A machine-learned model estimated all of the following values to approximate the stated functional; they are not calculations or measurements. Some random noise has been added.

In estimated r2SCAN, the segregation energy per atom (most stable interface position minus a position inside the semiconductor) associated with interstitial Cl in the interfacial region of amorphous SiO1.22N0.52/Si(001) (remark: an idealized interface; a learned potential made the glass) is -4.5 eV.
We consider interstitial Ni sitting between the Ca film and the Si(001) surface (remark: an idealized interface), for which the estimated r2SCAN interfacial segregation energy is -0.8 eV.
The entry for SnO containing a single Cr atom replacing Sn and the O monovacancy as nearest neighbours records the estimated HSE06 association energy (energy released on pairing, with all species neutral) as 0.30 eV.
The defect binding energy (pair and separate parts all uncharged, positive means bound) for Ga at a site normally held by Si directly beside Ni substituting for Si in silicon, according to estimated HSE06, is 0.10 eV.
Property: incremental interstitial binding energy; system: the defect in silicon made by adding the Zr interstitial to the vacancy-dopant cluster Sn3V (remark: all defects neutral); estimated HSE06 value: about 2.0 eV.
Question: For the Li interstitial where Ga meets Si(111) (remark: an idealized interface), what is the energy of segregation (dopant at the optimal interface site minus dopant in the semiconductor) in estimated r2SCAN? Answer: about -0.5 eV.
Estimated r2SCAN best-site segregation energy (interface minus semiconductor interior) for one B atom in place of a host Si atom where Er5Si3 meets Si(001) (remark: an idealized interface): -0.58 eV.
